Neural-network predictions for known or invented materials (not first-principles results).

ML-r2SCAN predicts that Ga4SrO7 [C2/c] has a hole mass of 2.61 m_e.

ML-r²SCAN+rVV10 with HSE06 band edges gives 6H SiC(10-10) on Cmce Ba2PdF6(100) a valence offset (film less substrate) of 1.50 eV.

ML-r²SCAN+rVV10 with HSE06 band edges predicts that NiTe2/ML WSSe (Se side down) (remark: this method failed a lab check) has an electron barrier of 1.25 eV.

ML-r2SCAN predicts that Co17Sm4B3 [Cmm2] has a formation energy of -0.15 eV/atom.

ML-r2SCAN predicts that one silver and one cadmium atom with their lattice sites swapped in Cd3Si3Ag6Hg2SeS13 [Pc] (charge: 0) has an energy to exchange two nearby atoms of 0.12 eV.

ML-r2SCAN predicts that RhTe2/InAs(100) has an interface energy of 0.65 J/m².

ML-r2SCAN predicts that Ga2Sc3Rb5Fr6F24 [P-1] has a shear modulus of 13.3 GPa.

ML-r²SCAN+rVV10 gives TiSn23Ge8Te32 [Cm] a predicted band gap of 0.07 eV.

ML-r2SCAN predicts that barium monofluorophosphate [P21] has a hole mass of 9.2 m_e.

ML-r²SCAN+rVV10 predicts that In2La2Ba6Si2S15 [R3m] (at a temperature of 300 K) has an isotopically pure lattice thermal conductivity of 0.76 W/(m K).

ML-r²SCAN+rVV10 gives Na2Pd2In [P-3m1] a shear modulus of 14.5 GPa.

ML-HSE06 gives Ca5P4 [Pnma] a predicted band gap of 1.59 eV.

ML-r²SCAN+rVV10 gives the (100) Be2PN3 surface [Cmc21] an ionization energy of 6.70 eV.

ML-r2SCAN predicts that CsBa3ScSn8F38 [P63mc] has a hole mass of 17.7 m_e.

ML-r2SCAN predicts that crystalline IrNi on amorphous HfSiO4 with 4.5 O/nm² between them (remark: a learned potential made the glass; this method failed a lab check) has an effective work function of 5.80 eV.

ML-r2SCAN predicts that Pd9Cr3Al2Nb2 [P4/mmm] has a bulk modulus of 169 GPa.

ML-RPBE predicts that the (010) Pd2Ir3Fe3 surface [Pmm2] has an adsorption energy of H by RPBE of -0.32 eV.

ML-r2SCAN gives the (010) SnSiO3 surface [P2/c] a surface energy of 0.49 J/m2.

ML-r²SCAN+rVV10 predicts that amorphous zirconium phosphorus oxynitride (P/(Zr+P) = 0.29, N/(N+O) = 0.73) (remark: a learned potential made the glass) has a formation energy of -1.97 eV/atom.

ML-r²SCAN with HSE06 band edges gives Sb on Ge's site in Cu2ZnGeSe2S2 [Pmn21] (remark: further charges may be stable) a transition level above valence band (+1/0) of 0.67 eV.

ML-HSE06 + spin-orbit coupling gives the interface of AlxGa1−xSb (x = 0.5625) with AlxGa1−xAs (x = 0.9375) on a (110) InP substrate (remark: this method failed a lab check) a hole barrier from the first layer into the second of 1.10 eV.

ML-r²SCAN+rVV10 with HSE06 band edges gives a Se vacancy defect in Nb2Cu3K3Se8 [C2/c] (defect formation energy minimized over growth conditions) (remark: further charges may be stable) a formation energy with Fermi level in mid gap of 2.76 eV.

ML-r2SCAN predicts that a neutral N vacancy defect in dititanium nitride [I4/mmm] (under nitrogen-rich conditions) has a formation energy of 4.39 eV.

ML-r2SCAN predicts that SrNiIrAs2 [I-4m2] has a shear modulus of 25.8 GPa.

ML-r²SCAN+rVV10 predicts that SnBi2Te4 in bilayer form (remark: this method failed a lab check) has a work of separation of 0.310 J/m².

ML-HSE06 predicts that C on As's site in In6Ga4Sb5As5 [P21212] (remark: further charges may be stable) has a transition level above valence band (0/-1) of 0.02 eV.

ML-r²SCAN+rVV10 gives K4Na2Al2As3P [Ibam] a shear modulus of 16.1 GPa.

ML-r²SCAN+rVV10 with HSE06 band edges predicts that RuO2(110)/ML GeS (remark: this method failed a lab check) has an electron barrier of 1.50 eV.

ML-r²SCAN+U predicts that Li3VO4 [Pmn21] (at 300 K) has an isotopically pure lattice thermal conductivity of 15.1 W/(m K).

ML-HSE06 gives V3Ag2AuC6O18 [R-3] a predicted band gap of 2.55 eV.

ML-r²SCAN and r²SCAN+rVV10 gives H7C5OF5 [P-1] a static dielectric constant of 3.62.

ML-r²SCAN+rVV10 predicts that NiS in bilayer form (remark: this method failed a lab check) has a work of separation of 0.454 J/m².